Estimates, from a fitted model

# ML-estimated lattice constant c [Å]; ML-estimated atomic volume Ω [Å³]
SP6H30F6O24 [No. 148]: 8.7 9.99
GdSi2Rh3 [P6/mmm]: 4.15 15.76
CsNdTe4 [No. 125]: 9.5 37.9
Pt0.08Nb3.92Pd0.2SiSb2 [No. 140]: 5.9 18.52
NaTa6PbCl18 [No. 163]: 18.3 23.6
Cd12Si17(B4O29)2 [No. 81]: 6.2 10.88